ML estimates for known or invented materials:

With ML-r2SCAN with HSE06's shift, we obtain for SiO2-CaO-ZrO2-BaO glass (molar ratio 72:14:9:5) (remark: a learned potential made the glass; this method failed a lab check) a predicted band gap energy by the Tauc method of 6.02 eV.
With ML-HSE06 + spin-orbit coupling, we obtain for InₓGa₁₋ₓSb (x = 0.1875)/InₓGa₁₋ₓP (x = 0.4375), pseudomorphic on In₀.₁₈₇₅Al₀.₈₁₂₅As₀.₁₈₇₅Sb₀.₈₁₂₅(001) (remark: this method failed a lab check) a VBO (In₀.₁₈₇₅Ga₀.₈₁₂₅Sb relative to In₀.₄₃₇₅Ga₀.₅₆₂₅P) of 0.62 eV.
With ML-r2SCAN, we obtain for Si₀.₈Al₀.₁₄B₀.₀₆O₁.₉ glass (remark: a learned potential made the glass) a static dielectric constant of 4.05.
Calculations on a vacant S site in C₁₂H₁₃N₃O₂S (space group P1̄) (growth conditions most conducive to defect formation) with ML-r2SCAN+rVV10 with HSE06 band edges (remark: further charges may be stable) yield a defect formation energy with E_F halfway between the VBM and CBM of 0.33 eV.
With ML-RPBE, we obtain for the (01-1) surface of V3Se4 (space group P-1) a RPBE adsorption energy of OH of 0.12 eV.
Calculations on Na₃LiBi₄O₈ (space group P4̄2m) with ML-r2SCAN yield a total (electronic + ionic) dielectric constant of 30.1.
Calculations on RaIn₁₄Se₃S₂₁(102) (space group P4₂/mmc) (from the bulk band edges) with ML-r2SCAN yield a valence band maximum below the vacuum level of 5.88 eV.
With an ML model of the study of adsorption in HSE06+D4 (starting from r2SCAN+rVV10's structures), we obtain for Cs₅C₂As(001) (space group I4/mcm) an E_ads of CO (HSE06+D4) of -0.71 eV.
Calculations on Cs4ZnCd2PbF12 (space group Pc) with ML-r2SCAN yield a heat of formation of -2.73 eV/atom.
With ML-r2SCAN+rVV10, we obtain for Cs₃K(TeO₃)₂ (space group P3̄m1) a predicted band gap of 3.83 eV.
With ML-r2SCAN, we obtain for a WSi₂ contact to H-terminated diamond(111) an interface energy of 1.35 J m⁻².
Calculations on Cs₃GdSc₂Pb₂₄O₄₀ (space group P2) with ML-HSE06, on the structure from r2SCAN+U yield a high-frequency dielectric constant ε_∞ of 4.87.